Machine-learning estimates, not calculations

- baddeleyite (ZrO2), Ti-on-Zr substitution with one Ba atom in place of a host Zr atom as its nearest neighbour: surrogate HSE06 (remark: shallow levels aren't counted) position of the 0/-2 level above the VBM 1.75 eV
- θ-Al2O3, Na on Al's site next to S on O's site: ML-estimated HSE06 (remark: shallow levels aren't counted) thermodynamic +4/+3 level above the valence band 0.75 eV
- 3C-SiC, complex of a single Bi atom replacing C and Be on the Si sublattice at nearest-neighbour separation: ML-predicted HSE06 (remark: shallow levels aren't counted) location of ε(+2/+1) above the valence band edge 0.18 eV
- monoclinic HfO2 (space group P21/c), complex of F substituting for O and a Nb atom occupying a Hf site: ML-HSE06 (remark: shallow levels aren't counted) energy of the +2/+1 transition above the valence band top 3.39 eV